Estimates, from a fitted model

Columns: ML-estimated energy gap [eV]; ML-estimated elastic modulus [GPa]; ML-estimated hardness [GPa]; ML-estimated formation enthalpy [eV/atom]; ML-estimated Debye temperature θ_D [K]
Ta$_2$Te$_4$S$_{13}$ = 1.16 36.3 1.51 -0.39 190
CoP$_{0.3}$Sb$_{2.7}$ = 0.24 159 6.1 -0.18 320
LuCl0.9I2.1 = 4.31 22.6 1.00 -1.84 120
Cd$_7$Ag$_4$P$_6$O$_{24}$ = 3.77 82 3.94 -1.91 340
Na0.6K0.4AsSe2 = 1.92 25.2 0.75 -0.63 170
Mn$_3$S$_7$Sb$_2$ = 1.48 54 1.58 -0.65 260
P6$_3$mc Ag$_6$ZnSe$_4$ = 0.92 40.9 0.78 -0.25 170
P$\bar{4}$m2 AgGa$_3$As$_2$Se$_2$ = 1.14 75 3.34 -0.46 260
TeAsRh = 0.68 201 9.8 -0.58 350
Mg0.9Zn0.1SiN2 = 5.47 273 15.5 -1.37 860
In$_2$Bi$_4$Pb$_4$Se$_{13}$ = 0.54 50.1 0.75 -0.43 170
K$_2$Si$_2$SnS$_6$ = 2.75 28.5 1.32 -1.04 220
Co0.06Cu0.94SnF6 = 3.57 48.3 2.99 -2.38 290
In$_{0.15}$Ga$_{0.85}$Sb = 0.57 75 3.87 -0.19 260
Sr$_2$Nd$_{0.1}$Cu$_{0.9}$O$_3$ = 1.57 154 6.1 -2.46 440
ordered AgGa$_{0.5}$In$_{0.5}$Se$_{0.5}$Te$_{1.5}$ (C2) = 1.17 42.8 1.66 -0.35 170
C2/m Sr2Ni0.3Zn0.7TeO6 = 3.99 127 7.2 -2.30 390
SmRhSe$_3$ = 0.72 105 3.61 -1.26 250
La$_{1.9}$Rb$_{0.1}$VNiO$_6$ = 0.55 159 9.5 -2.97 410
Cmcm RbMgAsO$_4$ = 5.50 68 3.64 -2.26 350
Eu$_4$Ti(SeO)$_4$ = 0.85 92 4.21 -2.66 260
K$_5$Ga$_3$S$_7$ = 3.56 31.8 1.27 -1.31 240
Ge$_{0.2}$Ti$_{0.8}$O$_2$ = 3.12 229 9.5 -3.00 680
MnAl2STe3 = 2.55 44.3 2.17 -0.76 220
Rb$_2$In$_2$SiSe$_6$ = 2.45 27.5 1.66 -0.96 160
Gd$_{1.6}$Nd$_{0.4}$O$_3$ = 5.31 158 7.2 -3.78 370
In0.53Al0.47N = 2.73 217 11.5 -0.79 540
Ba$_2$InScTe$_5$ = 1.23 43.5 1.80 -1.42 180
Gd$_{0.1}$Bi$_{1.9}$O$_3$ = 3.09 79 3.42 -1.37 240
Fe$_{0.06}$Cd$_{1.94}$PbO$_4$ = 2.00 103 4.15 -1.21 280
FeN$_2$O$_{0.5}$C$_{1.5}$S$_2$ = 2.30 29.2 2.26 -0.02 260
SrMgSiS4 = 4.10 59 2.96 -1.61 330